Rough figures, taken from calculations and perturbed at random

Within approximate HSE06, substitutional In on the Ga site paired with the Si_Ga substitutional defect at nearest-neighbour distance in wurtzite GaN in P63mc is found to have a binding energy for all-neutral constituents of 0.39 eV.